Machine-learning estimates, not calculations

| Formula | Theory | Remark | Work of separation [J m-2] |
|---|---|---|---|
| Cmcm InPO4(010) on P212121 BaSiO3(001) | ML-estimated r²SCAN+rVV10 | - | 0.8 |
| film of ZnRh2O4(100) [Fd-3m] on Ba2CaWO6(110) [I4/m] | ML-estimated r²SCAN+rVV10 | - | 2.27 |
| film of Hf3AlN(010) [Cmcm] on PtSn2(110) [Fm-3m] | ML-estimated r²SCAN+rVV10 | - | 3.5 |
| Sn(100)/rhombohedral oxyfluoride-type YOF(0001) | ML-estimated r²SCAN+rVV10 | this method failed a lab check: a work of adhesion's change between two substrates | 0.32 |
| film of V3Sb(110) [Pm-3n] on TaN(10-10) [P-62m] | ML-estimated r²SCAN+rVV10 | - | 5.61 |
| film of W(110) [Im-3m] on PbSe(110) [Fm-3m] | ML-estimated r²SCAN+rVV10 | this method failed a lab check: work of separation | 2.07 |
| P63/mmc Ti3Al(0001) on I-42d CuInS2(103) | ML-estimated r²SCAN+rVV10 | this method failed a lab check: work of separation | 3.06 |
| film of MoP(0001) [P-6m2] on CdP2(100) [Pna21] | ML-estimated r²SCAN+rVV10 | this method failed a lab check: work of separation | 2.57 |
| R-3 La4Ti3O12(0001) on Pnma BaBr2(001) | ML-estimated r²SCAN+rVV10 | - | 0.56 |
| film of Cu3Al(021) [Pmmn] on Ru(10-10) [P63/mmc] | ML-estimated r²SCAN+rVV10 | - | 4.73 |
| P-62m Pt2Ge(10-10) on Pm-3m TmIn3(111) | ML-estimated r²SCAN+rVV10 | - | 2.79 |
| film of MoO2(100) [P42/mnm] on Pd(111) [Fm-3m] | ML-estimated r²SCAN+rVV10 | - | 1.69 |
| Pm-3m PrCd(111) on R-3m B13C2(0001) | ML-estimated r²SCAN+rVV10 | - | 3.84 |
| film of Co2MnSi(110) [Fm-3m] on Ir2Si(100) [Pnma] | ML-estimated r²SCAN+rVV10 | - | 4.06 |
| film of NiTe2(0001) [P-3m1] on SrCO3(001) [Pnma] | ML-estimated r²SCAN+rVV10 | this method failed a lab check: work of separation | 0.28 |
| Zr(0001)/B-type pentoxide-type Ta2O5(111) | ML-estimated r²SCAN+rVV10 | this method failed a lab check: a work of adhesion's change between two substrates | 2.64 |
| film of ScRh3(100) [Pm-3m] on NdTe(100) [Fm-3m] | ML-estimated r²SCAN+rVV10 | - | 2.95 |
| film of LaRh2(110) [Fd-3m] on Ca3AsN(100) [Pnma] | ML-estimated r²SCAN+rVV10 | this method failed a lab check: work of separation | 1.81 |
| Fm-3m ThP(100) on P63/mmc Cd(0001) | ML-estimated r²SCAN+rVV10 | - | 1.14 |
| film of IrSi(010) [Pnma] on ZnGeAs2(101) [I-42d] | ML-estimated r²SCAN+rVV10 | this method failed a lab check: work of separation | 1.84 |
| film of YTaO4(001) [P2/c] on CaMoO4(001) [I41/a] | ML-estimated r²SCAN+rVV10 | - | 1.66 |
| Pm-3m SrMg(100) on Fd-3m Ge(110) | ML-estimated r²SCAN+rVV10 | this method failed a lab check: work of separation | 1.98 |
| film of SnSe(100) [Pnma] on TbNiSb(110) [F-43m] | ML-estimated r²SCAN+rVV10 | - | 1 |
| film of Cs2PtCl6(111) [Fm-3m] on RbErS2(0001) [R-3m] | ML-estimated r²SCAN+rVV10 | - | 0.33 |